Machine-learning estimates, not calculations

Crystal & Method & Remark & Interfacial work of separation [J m⁻²] \\
\hline
I4/mcm BaTe2(101) on F-43m ZnSe(110) & estimated r²SCAN+rVV10 & - & 0.51 \\
PrMg (110)/Ti$_2$InN (10$\bar{1}$0) & estimated r²SCAN+rVV10 & - & 1.68 \\
Ta$_2$GaC (0001)/SrF$_2$ (111) & estimated r²SCAN+rVV10 & this method failed a lab check: work of separation & 0.61 \\
YTaO$_4$ ($\bar{1}$11)–V (110) interface & estimated r²SCAN+rVV10 & this method failed a lab check: a work of adhesion's change between two substrates & 2.17 \\